Crystal & Symmetry & Case & Method & Remark & Result \\
\hline
monoclinic Y$_4$Cu$_2$MnFeO$_{10}$ & Pm & - & ML-r2SCAN+U & - & effective mass of electrons 3.6 m_e \\
In0.3125Al0.6875P/Si0.5Ge0.5 on Ge(110) & - & - & ML-HSE06+SOC & this method failed a lab check & valence band offset E$_v$(In$_{0.3125}$Al$_{0.6875}$P) − E$_v$(Si$_{0.5}$Ge$_{0.5}$) -1.05 eV \\
Tl(0001) on ZnTiO3(0001) (ilmenite structure) & - & - & ML-r2SCAN+rVV10 with HSE06 band edges & - & electron injection barrier 1.70 eV \\
Pt(111) (Fm$\bar{3}$m)/La$_2$Hf$_2$O$_7$(110) (Fd$\bar{3}$m) contact & - & - & ML-r2SCAN+rVV10 with HSE06 band edges & this method failed a lab check & electron injection barrier 3.14 eV \\
BiScO3/PbZr0.25Ge0.75O3 on SrTiO3(001) & - & - & an ML model of a dielectric-dependent hybrid+SOC & this method failed a lab check & conduction band offset E$_c$(PbZr$_{0.25}$Ge$_{0.75}$O$_3$) − E$_c$(BiScO$_3$) -0.51 eV \\
AgCd2AlS4 & P-3 & (12-31) surface & ML-r2SCAN+rVV10 & - & surface energy per unit area 0.58 J/m² \\
crystalline Ru$_3$W deposited on amorphous ZrO$_2$ & - & - & ML-DFT-r2SCAN & a learned potential made the glass; this method failed a lab check & metal gate effective work function 4.28 eV \\
SrMgAl & Pnma & (021) surface & ML-DFT-r2SCAN & - & WF 2.85 eV \\
P63/mmc Cd(10-10) on Fm-3m NaCl(110) & - & - & ML-r2SCAN+rVV10 with HSE06 band edges & this method failed a lab check & electron injection barrier 2.59 eV \\
AgGaS$_2$(110) (I$\bar{4}$2d) deposited on Cs$_2$O(0001) (R$\bar{3}$m) & - & - & ML-r2SCAN+rVV10 & this method failed a lab check & work of separation (WoS) 0.39 J/m² \\
NaLa2SbO6 & P21/c & (110) surface & ML-DFT-r2SCAN & - & surface energy per unit area 1.10 J/m² \\
P21 Te2O5(001) on P41212 SiO2(101) & - & - & ML-r2SCAN+rVV10 & this method failed a lab check & work of separation (WoS) 2.24 J/m² \\